# A fitted model's guesses for possibly hypothetical materials

When tetragonal Be5SeS4 [#119] is calculated with ML-r2SCAN meta-GGA, the mean lattice thermal conductivity with one isotope of each element at 300 K by the Boltzmann equation in r2SCAN is 84 W/(m K).
We ran ML-HSE06 hybrid DFT on a rhombohedral Li6LaAs3(10-11) slab [#166] (from the bulk band edges) and found that its ionization energy is 3.3 eV.
We ran ML-r²SCAN and r²SCAN+rVV10 on tetragonal SrCaSe2 [#123] and found that its electronic permittivity is 4.9.
When a rhombohedral Mg16B144PN15(01-18) slab [#160] (from the bulk band edges) is calculated with ML-r2SCAN meta-GGA, the ionization energy is 5.1 eV.
When SbMgAsO5 [P21/c] is calculated with ML-r2SCAN meta-GGA, the static dielectric constant is 12.
When an amorphous SiO2/HfO2 gate stack with 75% Sc–25% Tm oxide dipole layer is calculated with ML-r2SCAN meta-GGA (remark: a learned potential made the glass; this method failed a lab check; the HfO2 is largely crystalline), the threshold shift is -0.15 V.
We ran ML-r²SCAN+rVV10 on tetragonal AlGaAs2(001) [zincblende (100)] on a tetragonal Ta2B(001) substrate, fit 2 (remark: this method failed a lab check) and found that its work of separation is 3.0 J/m².
When tetragonal VPt2Zn [#123] is calculated with ML-r2SCAN meta-GGA, the shear modulus is 100 GPa.